Ac₇Cu₃Te₁₂ (space group P1), neutral missing Te atom, Te-rich; ML-r²SCAN+rVV10; defect formation energy 3.3 eV